Compound, Symmetry, System, Functional, Remark, Result
amorphous Sb32As28Se40, -, -, ML-r2SCAN+rVV10, a learned potential made the glass, density 5.19 g/cm³
LuB2 on AlGaAs2(001), -, -, ML-DFT (r2SCAN), -, interface energy 0.77 J/m²
amorphous Si53Sc41La6 oxide, -, -, ML-DFT (r2SCAN), a learned potential made the glass, formation energy -3.26 eV/atom
AgIn2Tl, P4/mmm, -, ML-DFT (r2SCAN), -, energy of formation 0.06 eV/atom
AgGaRuS4, I-4, -, ML-r2SCAN and r2SCAN+rVV10, -, static permittivity 12.3
VCrCo2, Fm-3m, (210) surface, ML-r2SCAN+rVV10, -, work function 4.25 eV
NaCsSnSi3As6, C2/c, -, ML-DFT (r2SCAN), -, energy of formation -0.30 eV/atom
MoNi3–CdTe(001) interface, -, -, ML-r2SCAN with HSE06 band edges, this method failed a lab check, electron barrier 0.50 eV